formula; symmetry; case; functional; remark; result
Ga52In7Te14S27 glass (at.%); -; -; ML-r2SCAN meta-GGA; a learned potential made the glass; static dielectric constant 18
(101)-oriented Cs8F15Fr4K3 surface; I4/m; -; ML-r2SCAN meta-GGA; -; E_surf 0.2 J/m²
ErInTe2; R-3m; -; ML-r2SCAN+D4; -; modulus of rigidity (G) 22 GPa
Li2GeTeS2; Imm2; -; ML-HSE06 hybrid DFT; -; formation enthalpy -0.9 eV per atom
Hf3PtO6; Cmm2; (021) surface; ML-r2SCAN meta-GGA; -; E_surf 1.3 J/m²
Ti2AgN; P-3m1; neutral N vacancy, N-rich; ML-r2SCAN meta-GGA; -; defect formation enthalpy ΔH_f 4.4 eV
CuInTe3Zr; P21/m; -; ML-r2SCAN+rVV10; -; hole mass 0.4 mₑ
(Al2O3)0.504(Ta2O5)0.205(SnO2)0.171(SiO2)0.12 glass; -; -; ML-r2SCAN with HSE06's shift; "a learned potential made the glass; this method failed a lab check"; estimated Tauc gap energy E_T 4.8 eV